Estimated by a model fitted to DFT

Calculations on W on In's site next to interstitial Mn in bixbyite In2O3 (space group Ia-3) with ML-predicted HSE06 (remark: shallow levels aren't counted) yield a (+4/+5) CTL above the VBM of 1.04 eV.
Calculations on the Ca(Al)–Na(i) pair in w-aluminium nitride with ML-estimated HSE06 (remark: shallow levels aren't counted) yield a (+1/+2) CTL above the VBM of 0.06 eV.
With ML-predicted HSE06, we obtain for the Ge(Al)–Mg(Al) pair in rhombohedral perovskite lanthanum aluminum oxide (remark: shallow levels aren't counted) a (0/+1) CTL above the VBM of 0.18 eV.
With ML-predicted HSE06, we obtain for the C(Mg)–P(O) pair in periclase (magnesia) (remark: shallow levels aren't counted) a (+1/+3) CTL above the VBM of 1.45 eV.